Machine-learning estimates for known or invented materials (not calculations).

compound	symmetry	method	result
Ta₄W₃Ru	#229	ML-r²SCAN	ωp 5.91 eV
Y₂FeNiC	#123	ML-r²SCAN	ωp 3.02 eV
Y5Ti7Fe2B9	P2/m	ML-r²SCAN	ωp 1.93 eV
Ba₂Si₃	#71	ML-r²SCAN	ωp 3.26 eV
VRh₂Ti	#40	ML-r²SCAN	ωp 2.60 eV
LaSc₂Si₂B₂Ru₂	#6	ML-r²SCAN	ωp 2.76 eV
YMg2Rh2	P4/mbm	ML-r²SCAN	ωp 3.83 eV
Ca₂CuAuAl₆	#99	ML-r²SCAN	ωp 5.45 eV
La₂RhP₃	#191	ML-r²SCAN	ωp 3.01 eV
La₂Pd₅Zn₅	#47	ML-r²SCAN	ωp 4.60 eV
CaMgAu₄Al₄Ge₄	#164	ML-r²SCAN	Drude plasma frequency calculated with r2SCAN 4.19 eV
V₆GaGe	#200	ML-r²SCAN	ωp 2.86 eV